Values estimated by a neural network for materials that may not exist

Calculations on amorphous Al2O3 with an In3Ta metal gate with ML-r2SCAN (remark: a learned potential made the glass; this method failed a lab check) yield an effective work function of 4.11 eV.